Estimated by a model fitted to DFT

R-3m PtCoO2(0001) on P3112 V6C5(0001); ML-estimated r2SCAN+rVV10; work of separation (WoS) 6.8 J/m^2
Sc(0001) bonded to tetragonal zirconia-structured ZrO2(001); ML-estimated r2SCAN+rVV10 (remark: this method failed a lab check: a work of adhesion's change between two substrates); interfacial cleavage energy 2.62 J/m^2
La(001) on W-ended WC(0001) (tungsten carbide structure); ML-estimated r2SCAN+rVV10 (remark: this method has passed no lab check, and failed one on pairs that react); interfacial cleavage energy 2.72 J/m^2
Ce(001) bonded to C-terminated Ti3AlC(111); ML-estimated r2SCAN+rVV10 (remark: this method has passed no lab check, and failed one on pairs that react); interfacial cleavage energy 3.44 J/m^2